Machine-learning estimates, not calculations

According to estimated r²SCAN+rVV10, Pr (0001) [P6_3/mmc] deposited on Fe2B (211) [I4/mcm] has a work of separation of 3.1 J/m².
At the estimated r²SCAN+rVV10 level, Ru (0001) deposited on rutile-type MgF2 (100) (remark: this method failed a lab check: a work of adhesion's change between two substrates) shows a work of separation of 0.5 J/m².